# Surrogate-model predictions for known or invented materials (not first-principles results)

ML-r2SCAN with HSE06 band edges run on LaB6 deposited on GaP (001) (remark: this method failed a lab check) finished: electron barrier = 1.01 eV
ML-r2SCAN with HSE06 band edges run on Hf2Si deposited on GaAs (001) (remark: this method failed a lab check) finished: electron barrier = 0.54 eV
ML-r2SCAN with HSE06 band edges run on AuSb2 on GaN(0001) (remark: this method failed a lab check) finished: electron barrier = 0.71 eV
ML-r2SCAN with HSE06 band edges run on Sc5Si3 deposited on Si (001), with Ca segregated at the interface (remark: this method failed a lab check) finished: electron barrier = 0.12 eV
ML-r2SCAN with HSE06 band edges run on PtCoO2 deposited on CdTe (110) (remark: this method failed a lab check) finished: electron barrier = 0.50 eV
ML-r2SCAN with HSE06 band edges run on Er deposited on GaN (10-10) (remark: this method failed a lab check; 4f levels left out) finished: electron barrier = 0.67 eV
ML-r2SCAN with HSE06 band edges run on Be deposited on O-terminated diamond (111) (remark: this method failed a lab check) finished: electron barrier = 2.47 eV
ML-r2SCAN with HSE06 band edges run on TiCr2 deposited on F-terminated diamond (001) (remark: this method failed a lab check) finished: electron barrier = 0.68 eV
ML-r2SCAN with HSE06 band edges run on ScRu deposited on AlSb (001) (remark: this method failed a lab check) finished: electron barrier = 0.85 eV
ML-r2SCAN with HSE06 band edges run on YS deposited on Si (001), with Ba segregated at the interface (remark: this method failed a lab check) finished: electron barrier = 0.52 eV
ML-r2SCAN with HSE06 band edges run on PtSn4 deposited on GaN (0001) (remark: this method failed a lab check) finished: electron barrier = 1.03 eV
ML-r2SCAN with HSE06 band edges run on Nb5Sb4 on GaN(10-10) (remark: this method failed a lab check) finished: electron barrier = 0.87 eV
ML-r2SCAN with HSE06 band edges run on VB deposited on Si (110), with S segregated at the interface (remark: this method failed a lab check) finished: electron barrier = 0.41 eV
ML-r2SCAN with HSE06 band edges run on RuB2 deposited on AlN (000-1) (remark: this method failed a lab check) finished: electron barrier = 1.79 eV
ML-r2SCAN with HSE06 band edges run on Eu deposited on H-terminated diamond (001) (remark: this method failed a lab check) finished: electron barrier = 3.43 eV
ML-r2SCAN with HSE06 band edges run on TiB deposited on 4H-SiC (000-1) (remark: this method failed a lab check) finished: electron barrier = 0.91 eV
ML-r2SCAN with HSE06 band edges run on Sc5Sn3 deposited on InAlAs2 (001) (remark: this method failed a lab check) finished: electron barrier = 0.33 eV
ML-r2SCAN with HSE06 band edges run on RhBi deposited on In2AsP (110) (remark: this method failed a lab check) finished: electron barrier = 0.01 eV
ML-r2SCAN with HSE06 band edges run on MoNi3 deposited on Si (001) (remark: this method failed a lab check) finished: electron barrier = 0.55 eV
ML-r2SCAN with HSE06 band edges run on WIr3 on GaAs(110) (remark: this method failed a lab check) finished: electron barrier = 0.46 eV
ML-r2SCAN with HSE06 band edges run on MoNi3 deposited on AlGaSb2 (001) (remark: this method failed a lab check) finished: electron barrier = 0.53 eV
ML-r2SCAN with HSE06 band edges run on Ni2In deposited on BeTe (001) (remark: this method failed a lab check) finished: electron barrier = 1.83 eV
ML-r2SCAN with HSE06 band edges run on MgGa2 deposited on 6H-SiC (000-1) (remark: this method failed a lab check) finished: electron barrier = 1.52 eV
ML-r2SCAN with HSE06 band edges run on GdSi2 deposited on ZnO (000-1) (remark: this method failed a lab check; 4f levels left out) finished: electron barrier = -0.02 eV